Within ML-r2SCAN+U, SrNi2(AsO4)2 (R-3) is found to have a phonon free energy at 200 K of 58.0 meV/atom.
Sr2ZnAs2 (Cmc21) was studied in ML-r2SCAN+rVV10, where its phonon free energy at 200 K equals -5.7 meV/atom.